Task: estimate the ML-HSE06 hybrid DFT result for the calcium chromium vanadium oxide Ca12CrV7O32 in P1.
Answer: electronic permittivity 3.5

Q: What does ML-r2SCAN meta-GGA give for the cesium potassium indium fluoride Cs2KInF6 in P21/c?
A: The electronic permittivity is 2.2.

Q: What does ML-r2SCAN meta-GGA give for the strontium uranium nitride Sr3U2N6 in C2/m?
A: The electronic permittivity is 7.0.

Task: estimate the ML-HSE06 hybrid DFT result for Mg2SnSiN4 in I-42m.
Answer: electronic permittivity 4.8

Task: estimate the ML-r2SCAN meta-GGA result for Al5As2SbS3 in Pmm2.
Answer: electronic permittivity 6.5

Q: What does ML-r2SCANh give for the lithium magnesium zinc arsenide Li5MgZnAs3 in P63mc?
A: The electronic permittivity is 7.4.

Q: What does ML-HSE06 hybrid DFT give for the magnesium cadmium sulfide Mg4CdS5 in I-4m2?
A: The electronic permittivity is 4.0.

Q: What does ML-HSE06 hybrid DFT give for strontium titanate in P21/m?
A: The electronic permittivity is 3.2.